Rough figures, taken from calculations and perturbed at random.

According to approximate r2SCAN meta-GGA, the segregation energy at the most favorable site for Ba solute in Ir at 750 K equals -3.9 eV.
According to approximate r2SCAN meta-GGA, the segregation energy at the most favorable site for C solute in Mo at 500 K equals about -2.9 eV.
Going by approximate r2SCAN meta-GGA, the segregation energy at the most favorable site for Re dissolved in Co (hcp) at 500 K should be about 0.1 eV.
The approximate r2SCAN meta-GGA value of the segregation energy at the most favorable site for Al in Au at 700 K is -0.27 eV.
What does approximate r2SCAN meta-GGA give for the segregation energy at the most favorable site of B solute in W at 600 K? about -4.81 eV.
Note on S in W at 750 K: segregation energy at the most favorable site with approximate r2SCAN meta-GGA is about -3.77 eV.
The entry for Ca in Ag at 400 K records the approximate r2SCAN meta-GGA segregation energy at the most favorable site as about -0.49 eV.
Method: approximate r2SCAN meta-GGA; property: segregation energy at the most favorable site; structure: Bi solute in Ti at 450 K; value: -0.54 eV.
Approximate r2SCAN meta-GGA predicts the segregation energy at the most favorable site for Re in Mo at 600 K to be about -0.56 eV.
What does approximate r2SCAN meta-GGA give for the segregation energy at the most favorable site of Ca solute in Ni at 550 K? -1.57 eV.
